formula; space group; functional; mean electron mass [electron masses]
CsNaNpF6; P-31c; ML-DFT (r2SCAN); 48